Estimates from a network trained on simulations for real and hypothetical materials:

Calculations on the (010) surface of V8Mo4Cr [C2/m] with ML-r2SCAN yield a surface energy of 2.76 J/m2.
Calculations on the (100) surface of palladium chromium tungsten oxide PdCrW2O8 [Cmmm] with ML-r2SCAN yield a surface energy of 0.76 J/m2.
Calculations on the (103) surface of cerium gold silicide CeAu2Si2 [P4/nmm] with ML-r2SCAN yield a surface energy of 1.06 J/m2.
With ML-r2SCAN, we obtain for the (31-3) surface of scandium molybdenum boride Sc3MoB7 [Cm] a surface energy of 2.58 J/m2.
Calculations on the (001) surface of barium indium telluride Ba5In2Te8 [Fmm2] with ML-r2SCAN yield a surface energy of 0.35 J/m2.
With ML-r²SCAN+rVV10, we obtain for the (12-30) surface of Rb3VO4 [P63] a surface energy of 0.41 J/m2.
With ML-r2SCAN, we obtain for the (110) surface of actinium indium oxide Ac3InO6 [Cmc21] a surface energy of 0.80 J/m2.
Calculations on the (010) surface of Nb3Co3AlSnSb [Cm] with ML-r2SCAN yield a surface energy of 2.34 J/m2.
Calculations on the (100) surface of AlCrS3 [C2/m] with ML-r2SCAN yield a surface energy of 0.24 J/m2.
Calculations on the (01-12) surface of BeCdLu4O8 [R-3m] with ML-r²SCAN+U yield a surface energy of 1.06 J/m2.
With ML-r²SCAN+rVV10, we obtain for the (120) surface of thorium beryllium nitride ThBe4N4 [I4/m] a surface energy of 1.63 J/m2.
With ML-r2SCAN, we obtain for the (100) surface of Rh-Mg-Zn compound Rh3MgZn [Cmcm] a surface energy of 1.87 J/m2.